an ML model of a learned potential predicts that a-As₀.₂₁Te₀.₇₉ has a density of 5.67 g/cm3. ML-RPBE gives the (100) surface of ScAlZn7FeRh (I4/mcm) an E_ads(O) from RPBE of -1.29 eV.